Estimated by a model fitted to DFT

P-421c Pd4S(100) on F-43m BeSe(110) / ML-r2SCAN+rVV10 (remark: this method failed a lab check: work of separation) / ideal work of separation 1.4 J/m2
Nb (110) bonded to graphite-type C (0001) / ML-r2SCAN+rVV10 (remark: this method failed its lab check) / ideal work of separation 1 J/m2
Pnma LaAsTe(001) on P-3m1 CaZn2As2(10-11) / ML-r2SCAN+rVV10 / ideal work of separation 0.8 J/m2
R-3m KSmS2(10-14) on Cmc21 BaZnF4(010) / ML-r2SCAN+rVV10 / ideal work of separation 0.7 J/m2
AgScSe2 (10-10) (P-3m1) deposited on MgBr2 (0001) (P-3m1) / ML-r2SCAN+rVV10 / ideal work of separation 0.2 J/m2
YbIn (111) (Pm-3m) deposited on Ga4GeO8 (20-1) (C2/m) / ML-r2SCAN+rVV10 (remark: this method failed a lab check: work of separation) / ideal work of separation 1.4 J/m2
Al(111) on WSi2(110) (molybdenum disilicide structure) / ML-r2SCAN+rVV10 (remark: this method has passed no lab check, and failed one on pairs that react) / ideal work of separation 2.8 J/m2
I4/mmm WSi2(001) on I4/mcm Nb5Si3(100) / ML-r2SCAN+rVV10 / ideal work of separation 4.2 J/m2
Cu (100) (Fm-3m) deposited on MgMoN2 (0001) (P6_3/mmc) / ML-r2SCAN+rVV10 (remark: this method failed a lab check: work of separation) / ideal work of separation 2.2 J/m2
P63/mmc Ru(0001) on R-3m SrSn2As2(0001) / ML-r2SCAN+rVV10 / ideal work of separation 2 J/m2
Y(0001) on CoSi(001) (FeSi structure) / ML-r2SCAN+rVV10 (remark: this method has passed no lab check, and failed one on pairs that react) / ideal work of separation 3.7 J/m2
HfW2 (110) (Fd-3m) deposited on InP (110) (F-43m) / ML-r2SCAN+rVV10 (remark: this method failed a lab check: work of separation) / ideal work of separation 3.2 J/m2
Ti2N (111) (P4_2/mnm) deposited on Nb3Si2 (100) (P4/mbm) / ML-r2SCAN+rVV10 / ideal work of separation 3.6 J/m2
Ti5Si3 (10-10) (P6_3/mcm) deposited on GeTe (110) (Fm-3m) / ML-r2SCAN+rVV10 (remark: this method failed a lab check: work of separation) / ideal work of separation 2.7 J/m2
GaSe (0001) (P-6m2) deposited on MnPS3 (001) (C2/m) / ML-r2SCAN+rVV10 / ideal work of separation 0.2 J/m2
Bi (0001) (R-3m) deposited on Pt2Si (101) (I4/mmm) / ML-r2SCAN+rVV10 / ideal work of separation 1.2 J/m2
AlTi4N3 (0001) (P6_3/mmc) deposited on Ru (10-10) (P6_3/mmc) / ML-r2SCAN+rVV10 / ideal work of separation 6.2 J/m2
Pm-3m NbO(100) on Pm-3m TbHg(100) / ML-r2SCAN+rVV10 / ideal work of separation 2.9 J/m2
F-43m YNiSb(100) on P-3m1 PtS2(0001) / ML-r2SCAN+rVV10 / ideal work of separation 1.3 J/m2
BaMg2As2 (0001) (P-3m1) deposited on Si3N4 (0001) (P6_3/m) / ML-r2SCAN+rVV10 / ideal work of separation 2.5 J/m2
Ca (001) bonded to Si-terminated W5Si3 (110) / ML-r2SCAN+rVV10 (remark: this method has passed no lab check, and failed one on pairs that react) / ideal work of separation 2.2 J/m2
I4/mcm Ta2B(001) on P-3m1 SrMg2Sb2(0001) / ML-r2SCAN+rVV10 (remark: this method failed a lab check: work of separation) / ideal work of separation 1.6 J/m2
R-3m BaTiF6(10-10) on Pna21 ZnSiN2(010) / ML-r2SCAN+rVV10 / ideal work of separation 1.5 J/m2
KAuO2 (001) (Pmmm) deposited on BaZnO2 (10-10) (P3_121) / ML-r2SCAN+rVV10 / ideal work of separation 0.7 J/m2